Neural-network predictions for materials that may not exist

| formula | symmetry | theory | estimated minimum direct band gap [eV] |
|---|---|---|---|
| In6Ga2Ag4Sb3Te8As | P-1 | ML-DFT-HSE06 | 0.84 |
| Co1 Cs3 Fe3 O8 | P1, #1 | ML-DFT-HSE06 | 2.95 |
| Ce4 O13 Sr4 | Pm, #6 | ML-DFT-HSE06 | 3.81 |
| Mg2 S8 Sc3 Ti1 | R-3m, #166 | ML-DFT-r2SCAN | 0.48 |
| In3 Li13 O14 Sc2 | P4/nbm, #125 | ML-DFT-HSE06 | 4.47 |
| V6H13Cl2Fe2NO11 | Cc | ML-r²SCAN+U+rVV10 | 1.07 |
| Ag2 O5 Sb1 Sc1 | C2/c, #15 | ML-r²SCAN+rVV10 | 1.31 |
| Cu1 S3 Sr1 Y1 | Cmcm, #63 | ML-DFT-HSE06 | 2.53 |
| Cd1 S4 Sc2 | R-3m, #166 | ML-r²SCAN+D4 | 2.09 |
| KNaNp2Br8 | P2/m | ML-DFT-HSE06 | 3.41 |
| Au2 Mg1 O3 Si1 Te1 | Cm, #8 | ML-r²SCAN+rVV10 | 1.02 |
| LaNa3Al4O12 | Im-3 | ML-DFT-HSE06 | 4.92 |
| At1 N1 Sr2 | R-3m, #166 | ML-r²SCAN+rVV10 | 2.00 |
| CdSi2SnSe3S | Cm | ML-DFT-HSE06 | 1.71 |
| BaMg12Ni2O15 | C2/m | ML-HSE06+D3 | 4.96 |
| silver niobate (AgNbO3) | R3c, #161 | ML-DFT-HSE06 | 3.49 |